Estimated by a model fitted to DFT

- Fd-3m LaNi2(100) on Pnma Ru2Si(010): ML-predicted r²SCAN+rVV10 work of separation (WoS) 3.56 J/m²
- rock-salt ThSe(100) on a bcc V(111) substrate: ML-predicted r²SCAN+rVV10 work of separation (WoS) 2.38 J/m²
- cubic LaPt$_2$(111) on a cubic Cs$_2$GeF$_6$(111) substrate: ML-predicted r²SCAN+rVV10 (remark: this method failed a lab check: work of separation) work of separation (WoS) 0.65 J/m²
- β-Mo$_2$N(001) on a cubic LaB$_6$(111) substrate: ML-predicted r²SCAN+rVV10 work of separation (WoS) 2.18 J/m²
- bcc Ta(110) on a rhombohedral Pd$_{20}$Te$_7$(01$\bar{1}$2) substrate: ML-predicted r²SCAN+rVV10 work of separation (WoS) 4.05 J/m²
- C15 LuIr$_2$(100) on a rhombohedral Bi$_2$GeTe$_4$(0001) substrate: ML-predicted r²SCAN+rVV10 (remark: this method failed a lab check: work of separation) work of separation (WoS) 2.01 J/m²
- Pm-3m Sc3InN(100) on C2/m TiO(20-1): ML-predicted r²SCAN+rVV10 work of separation (WoS) 1.78 J/m²
- orthorhombic Cd$_2$GeAs$_4$(100) on a tetragonal Ba$_2$PbO$_4$(112) substrate: ML-predicted r²SCAN+rVV10 work of separation (WoS) 1.35 J/m²
- cubic AgSbF$_6$(110) on an orthorhombic CaBr$_2$(110) substrate: ML-predicted r²SCAN+rVV10 work of separation (WoS) 0.47 J/m²
- WC-type MoP(0001) on an orthorhombic BaZnF$_4$(010) substrate: ML-predicted r²SCAN+rVV10 (remark: this method failed a lab check: work of separation) work of separation (WoS) 0.86 J/m²
- Pm-3m Ti3AlC(100) on Fm-3m Ac(111): ML-predicted r²SCAN+rVV10 work of separation (WoS) 2.12 J/m²
- rhombohedral CuRhO$_2$(10$\bar{1}$4) on a cubic ZnFe$_2$O$_4$(111) substrate: ML-predicted r²SCAN+rVV10 work of separation (WoS) 1.65 J/m²
- AlB2-type YbSi$_2$(11$\bar{2}$1) on a cubic Co$_2$MnGa(100) substrate: ML-predicted r²SCAN+rVV10 work of separation (WoS) 3.81 J/m²
- Pnma SrNbO3(010) on Im-3m W(110): ML-predicted r²SCAN+rVV10 work of separation (WoS) 2.91 J/m²
- cubic Ir(100) on a bcc W(111) substrate: ML-predicted r²SCAN+rVV10 work of separation (WoS) 6.06 J/m²
- Nb(110)/Al-terminated Ti$_2$AlN(0001) (211 MAX type) interface: ML-predicted r²SCAN+rVV10 (remark: this method has passed no lab check, and failed one on pairs that react) interfacial cleavage energy 3.74 J/m²